crystal	functional	remark	work of separation W_sep [J/m2]
Ag (111) deposited on LiTaO3 (11−20)	ML-r2SCAN+rVV10	this method failed a lab check	0.69